Estimated by a model fitted to DFT

According to estimated HSE06, the nearest-neighbour configuration of Cd at a site normally held by Zr and substitutional Se on the O site in baddeleyite (ZrO2) (remark: shallow levels aren't counted) has a transition level above valence band (+4/+2) of 0.61 eV.
According to surrogate HSE06, the Sb_Si-C_i complex in 4H-SiC has a stabilization energy of the pair in Sb_Si(+1) + C_i(+2) → Sb_Si–C_i(+3) of -1.37 eV.
According to ML-predicted HSE06, the nearest-neighbour configuration of Al substituting for Si and the Li-on-Si substitution in Si2N2O (Cmc21) (remark: shallow levels aren't counted) has a +1/0 level below the conduction band minimum of 6.08 eV.
According to ML-predicted HSE06, the nearest-neighbour configuration of B at a site normally held by Si and one S atom in place of a host N atom in β-Si3N4 has a fixed-charge binding energy for B_Si(-1) + S_N(+1) → B_Si–S_N(0) of 1.85 eV.
According to ML-HSE06, interstitial Li next to interstitial Li in diamond cubic Si (remark: shallow levels aren't counted) has a position of the +2/0 level above the VBM of 0.96 eV.
At the ML-estimated HSE06 level, P at a site normally held by O next to Ge on the Ga sublattice in β-Ga2O3 shows a binding energy evaluated at mid-gap of -0.21 eV.
At the ML-estimated HSE06 level, the Re_Zn-W_In pair in InGaZnO4 (P2/m) (an ordered alloy) (remark: shallow levels aren't counted) shows a transition level above valence band (+3/+2) of 2.31 eV.
According to ML-r²SCAN, interstitial vanadium diffusion in polar orthorhombic HfO$_2$ (Pca2$_1$, No. 29) (+3 charge state) has a migration barrier of 2.58 eV.
According to estimated HSE06, interstitial Li with the Li_i defect as its nearest neighbour in low quartz (SiO2) has a Fermi-level-dependent binding energy at the conduction band's bottom of 0.38 eV.
According to ML-predicted HSE06, a complex of interstitial Mn and a single Ti atom replacing Al at nearest-neighbour separation in wurtzite AlN has a binding energy (positive if they attract) (between neutral defects) of 0.89 eV.
At the surrogate HSE06 level, the C_Ge-Ti_Ge complex in rutile GeO2 shows a binding energy of the 0 complex of 0.22 eV.
According to surrogate HSE06, a complex of Fe substituting for Al and S substituting for O in theta-Al2O3 has an energy released by the reaction Fe_Al(0) + S_O(+1) → Fe_Al–S_O(+1) of 0.95 eV.